SrCuSi2 in Pmmn, no. 59 | ML-r²SCAN | C_abs/V of a small sphere in water (400–700 nm): 13 μm²/μm³
Ta2Be3Al in P63/mmc, no. 194 | ML-r²SCAN | C_abs/V of a small sphere in water (400–700 nm): 14 μm²/μm³
HfRuIn5 in P4/mmm, no. 123 | ML-r²SCAN | C_abs/V of a small sphere in water (400–700 nm): 13 μm²/μm³
Ni5Cu3 in R-3m | ML-r²SCAN | C_abs/V of a small sphere in water (400–700 nm): 18 μm²/μm³
NbSe2Te in P21/m, no. 11 | ML-r²SCAN+rVV10 | C_abs/V of a small sphere in water (400–700 nm): 14 μm²/μm³
LaAu3Si in I4mm | ML-r²SCAN | C_abs/V of a small sphere in water (400–700 nm): 24 μm²/μm³
PrCuGe in Pnma, no. 62 | ML-r²SCAN | C_abs/V of a small sphere in water (400–700 nm): 15 μm²/μm³
Mn3InAs in Cm, no. 8 | ML-r²SCAN | C_abs/V of a small sphere in water (400–700 nm): 15 μm²/μm³
Ni4GaAl in C2/m, no. 12 | ML-r²SCAN | C_abs/V of a small sphere in water (400–700 nm): 24 μm²/μm³
Ti3GeN2 in P63/mmc | ML-r²SCAN | C_abs/V of a small sphere in water (400–700 nm): 20 μm²/μm³
TaNiB2Rh in I4/mmm | ML-r²SCAN | C_abs/V of a small sphere in water (400–700 nm): 13 μm²/μm³
Cu4NiSbPd6Pt8 in R-3m, no. 166 | ML-r²SCAN | C_abs/V of a small sphere in water (400–700 nm): 16 μm²/μm³
Rh3Zn2In2 in C2/m | ML-r²SCAN | C_abs/V of a small sphere in water (400–700 nm): 22 μm²/μm³
CaNi4Bi in P-6m2, no. 187 | ML-r²SCAN | C_abs/V of a small sphere in water (400–700 nm): 20 μm²/μm³
BaNi2Ga9 in P6/mmm, no. 191 | ML-r²SCAN | C_abs/V of a small sphere in water (400–700 nm): 11 μm²/μm³
LaN2 in I4/mmm, no. 139 | ML-r²SCAN | C_abs/V of a small sphere in water (400–700 nm): 49 μm²/μm³
NpNi2In2 in I4/mmm, no. 139 | ML-r²SCAN | C_abs/V of a small sphere in water (400–700 nm): 18 μm²/μm³
Sr2Zn3SiAgRh4 in P3m1, no. 156 | ML-r²SCAN | C_abs/V of a small sphere in water (400–700 nm): 20 μm²/μm³
Hf3Fe8Ir in R3m, no. 160 | ML-r²SCAN | C_abs/V of a small sphere in water (400–700 nm): 13 μm²/μm³
cerium dialuminide (CeAl2) in I41/amd, no. 141 | ML-r²SCAN | C_abs/V of a small sphere in water (400–700 nm): 15 μm²/μm³
PtAuZn2 in Pmmm | ML-r²SCAN | C_abs/V of a small sphere in water (400–700 nm): 24 μm²/μm³
ScRh4AgGa2 in P4/mmm, no. 123 | ML-r²SCAN | C_abs/V of a small sphere in water (400–700 nm): 13 μm²/μm³
Y7Sn in Fm-3m, no. 225 | ML-r²SCAN | C_abs/V of a small sphere in water (400–700 nm): 23 μm²/μm³
Tb2Rh4Sn3Bi in P-4m2, no. 115 | ML-r²SCAN | C_abs/V of a small sphere in water (400–700 nm): 20 μm²/μm³